Predictions of a model fitted to DFT for known or invented materials:

With ML-r2SCAN+rVV10 with HSE06 band edges, we obtain for Bi(0001) on top of Sr-terminated orthorhombic perovskite-structured SrHfO3(010) an Ec − EF at the interface of 3.6 eV.

Calculations on Li3Bi (space group P6_3/mmc, #194) (temperature: 300 K) with ML-r2SCAN+rVV10 yield a κ_lat without phonon-isotope scattering of 2.6 W/(m K).

With ML-r2SCAN+rVV10 with HSE06 band edges, we obtain for Pnma K2SO4(100) on Fm-3m CaF2(111) a valence-band offset (K2SO4 minus CaF2) of 2.5 eV.

With ML-r2SCAN+rVV10, we obtain for Fm-3m TaN(100) on F-43m ZnSe(110) (remark: this method failed a lab check) a work of separation (WoS) of 1.0 J/m^2.

With ML-r2SCAN+rVV10, we obtain for Y12Ge6Te2Se3S (space group P4mm, #99) a plasma energy of 2.1 eV.

With ML-r2SCAN+rVV10, we obtain for the Hf(0001)/monolayer HfS2 junction an unrelaxed work of separation W_sep of 2.7 J/m^2.

With ML-r2SCAN+rVV10, we obtain for a neutral Cl vacancy in SrZrCl6 (space group R-3, #148) (Cl-rich) a formation energy of 4.1 eV.

Calculations on CsK7B8O16 (space group Pna2_1, #33) with ML-DFT-r2SCAN (remark: without LO-TO splitting) yield a highest Γ-point phonon frequency of 1548 cm-1.